Estimates, from a fitted model

For each compound: ML-estimated formation enthalpy [eV/atom]; ML-estimated Debye temperature [kelvins]; ML-estimated average atomic volume [Å³]; ML-estimated room-temperature thermal conductivity [W m⁻¹ K⁻¹]; ML-estimated melting point [K]
ZnMg2P2 -0.69 430 18.97 3.44 1564
Ce3Ga -0.39 170 28.4 4.38 1061
Ni7Ta6 -0.26 320 14.02 14.1 1846
CdRb2Br4 -1.7 130 36.6 0.68 776
F2Se7 -0.40 160 25.1 1.18 434
PdFeHf2 -0.49 260 17.10 17.2 1713
Pb8Se9 -0.49 160 28.8 1.76 1303
WIn2O6 -2.0 450 12.09 10.2 1892
LiBr0.37I0.63 (space group P63mc) -1.5 170 29.0 1.06 735
HfAl0.8Te2.2 -0.77 200 26.9 2.43 1532
LaRe 0.04 160 24.9 9.9 1686
CaO2 -2.3 560 12.15 5.5 1671
YbPdAl4 (space group Cmcm) -0.61 360 18.05 30.4 1394
Na8SiTe6 -0.9 170 30.9 0.77 961
MgLiF3 -3.6 630 9.81 6.8 1185
Bi3LaCs3Br15 -1.4 110 37.8 0.260 763